Estimates from a network trained on simulations for possibly hypothetical materials

According to ML-r2SCAN+rVV10, the TaReTe4 bilayer (remark: this method failed a lab check) has a work of separation of 0.347 J/m².
At the ML-r2SCAN+rVV10 level, the Ta2GeTe4 bilayer (remark: this method failed a lab check) shows a work of separation of 0.338 J/m².
According to ML-r2SCAN+rVV10, the BiSe2 bilayer (remark: this method failed a lab check) has a work of separation of 0.338 J/m².
According to ML-r2SCAN+rVV10, the YS2 bilayer (remark: this method failed a lab check) has a work of separation of 0.364 J/m².
At the ML-r2SCAN+rVV10 level, bilayer CaBr2 (group 164) (remark: this method failed a lab check) shows a work of separation of 0.173 J/m².
At the ML-r2SCAN+rVV10 level, the ZrTaS4 bilayer (remark: this method failed a lab check) shows a work of separation of 0.320 J/m².
At the ML-r2SCAN+rVV10 level, the Ga3Te4 bilayer (remark: this method failed a lab check) shows a work of separation of 0.259 J/m².
According to ML-r2SCAN+rVV10, the Fe3S4 bilayer (remark: this method failed a lab check) has a work of separation of 0.381 J/m².
At the ML-r2SCAN+rVV10 level, the LiSbS2 bilayer (remark: this method failed a lab check) shows a work of separation of 0.321 J/m².
At the ML-r2SCAN+rVV10 level, bilayer TiVSe4 (remark: this method failed a lab check) shows a work of separation of 0.349 J/m².
According to ML-r2SCAN+rVV10, the NbCrTe3 bilayer (remark: this method failed a lab check) has a work of separation of 0.338 J/m².
According to ML-r2SCAN+rVV10, the NaPrI4O12 bilayer (remark: this method failed a lab check) has a work of separation of 0.683 J/m².
According to ML-r2SCAN+rVV10, the ZrNI bilayer (remark: this method failed a lab check) has a work of separation of 0.261 J/m².
According to ML-r2SCAN+rVV10, bilayer NaTaCl6 (remark: this method failed a lab check) has a work of separation of 0.217 J/m².
According to ML-r2SCAN+rVV10, the CuTa2S4 bilayer (remark: this method failed a lab check) has a work of separation of 0.403 J/m².
According to ML-r2SCAN+rVV10, the TaFe2Te3 bilayer (remark: this method failed a lab check) has a work of separation of 0.340 J/m².
According to ML-r2SCAN+rVV10, the OsNBr bilayer (remark: this method failed a lab check) has a work of separation of 0.300 J/m².
At the ML-r2SCAN+rVV10 level, the Sb2VSe2 bilayer (remark: this method failed a lab check) shows a work of separation of 0.383 J/m².
According to ML-r2SCAN+rVV10, the VFeTe3 bilayer (remark: this method failed a lab check) has a work of separation of 0.332 J/m².
According to ML-r2SCAN+rVV10, the Li3TeO3(OH) bilayer (remark: this method failed a lab check) has a work of separation of 0.290 J/m².
According to ML-r2SCAN+rVV10, the Bi2PO5(OH) bilayer (remark: this method failed a lab check) has a work of separation of 0.436 J/m².
According to ML-r2SCAN+rVV10, the CuTe2Br bilayer (remark: this method failed a lab check) has a work of separation of 0.314 J/m².
At the ML-r2SCAN+rVV10 level, the Cu2As4S3Cl2 bilayer (remark: this method failed a lab check) shows a work of separation of 0.351 J/m².
At the ML-r2SCAN+rVV10 level, bilayer Pb2AgSe4 (remark: this method failed a lab check) shows a work of separation of 0.411 J/m².